Surrogate-model predictions

Compound	Space group	Case	Theory	Remark	Result
polar orthorhombic HfO2	Pca21	Ca substituting for Hf with substitutional Zr on the Hf site as its nearest neighbour	ML-HSE06	shallow levels aren't counted	energy of the +1/0 transition above the valence band top 0.49 eV
HfZrO4	Pc	Ag_Zr-Li_i complex, an ordered alloy	surrogate HSE06	shallow levels aren't counted	thermodynamic charge transition level (+1/0) from the valence band 0.6 eV
beta-Si3N4	-	B_Si-Sr_Si complex	ML-predicted HSE06	shallow levels aren't counted	transition level for -2/-3 relative to the VBM 3.2 eV
β-Ga2O3	-	1NN complex of substitutional Mo on the Ga site with a single Si atom replacing Ga	estimated HSE06	shallow levels aren't counted	+4/+3 thermodynamic level (from VBM) 1.1 eV
alpha-quartz SiO2	P3221	1NN complex of the Li_Si substitutional defect with Cu at an interstitial site	estimated HSE06	shallow levels aren't counted	thermodynamic 0/-1 level above the valence band 2.99 eV
wurtzite GaN	P63mc	single Ca atom replacing Ga directly beside Te on the N sublattice	ML-HSE06	shallow levels aren't counted	transition level above valence band (+2/+1) 0.5 eV
3C-SiC	-	S occupying one C site immediately neighbouring the P_Si substitutional defect	surrogate HSE06	shallow levels aren't counted	+2/+1 ionization level above the VBM 1.59 eV